Surrogate-model predictions

formula; functional; remark; W_sep [J m⁻²]
Sn(110)/BP(111)A stack; ML-estimated r²SCAN+rVV10; this method failed a lab check: work of separation; 1.54
LaCu2(10-11)/ScGe(010) stack; ML-estimated r²SCAN+rVV10; -; 1.88
ZnP2(001)/LiCl(100) stack; ML-estimated r²SCAN+rVV10; -; 0.33
hexagonal MoS2(0001)/ε-GaSe(0001) stack; ML-estimated r²SCAN+rVV10; -; 0.27
CaMoO4(001)/t-ZrO2(001) stack; ML-estimated r²SCAN+rVV10; -; 1.68
NdZn(111)/ThIr5(0001) stack; ML-estimated r²SCAN+rVV10; -; 4.68
F-43m ZnTe(110) on R-3m RbNdSe2(0001); ML-estimated r²SCAN+rVV10; -; 0.19
Fm-3m Pd(110) on I4/mmm Dy2O2Te(103); ML-estimated r²SCAN+rVV10; this method failed a lab check: work of separation; 1.82
A15 W(110)/Cu2SnTe3(010) stack; ML-estimated r²SCAN+rVV10; -; 2.54
Fm-3m NbN(100) on Pnnm RuSb2(010); ML-estimated r²SCAN+rVV10; this method failed a lab check: work of separation; 1.5
PtSi(100)/Yb(100) stack; ML-estimated r²SCAN+rVV10; -; 3.33
Fm-3m PtSn2(111) on P63/mmc Zr2N2S(0001); ML-estimated r²SCAN+rVV10; this method failed a lab check: work of separation; 0.72
Ta(100)/SmRh(100) stack; ML-estimated r²SCAN+rVV10; -; 4.87
Os(0001) bonded to TaN-terminated Ta2N(11−21) (ε-Fe2N structure); ML-estimated r²SCAN+rVV10; this method has passed no lab check, and failed one on pairs that react; 5.16
Ru5Si3(110)/ilmenite-type CaSnO3(10-14) stack; ML-estimated r²SCAN+rVV10; this method failed a lab check: work of separation; 1.87
P-3m1 CaZn2P2(10-11) on R-3c InF3(01-12); ML-estimated r²SCAN+rVV10; -; 0.79